A fitted model's guesses for real and hypothetical materials.

With ML-r²SCAN, we obtain for Ca3Au3Ir (C2/m, No. 12) a localised surface plasmon Q factor (−ε1/ε2) for 633 nm light of 0.12.
With ML-r²SCAN+rVV10, we obtain for PdPtAu6 (R-3, No. 148) a localised surface plasmon Q factor (−ε1/ε2) for 633 nm light of 0.52.
Calculations on Ca3Mg9Sc2S16 (Fm-3m, No. 225) with ML-r²SCAN yield a localised surface plasmon Q factor (−ε1/ε2) for 633 nm light of 0.01.
With ML-r²SCAN, we obtain for RhCdGa6 (Pmm2, No. 25) a localised surface plasmon Q factor (−ε1/ε2) for 633 nm light of 0.25.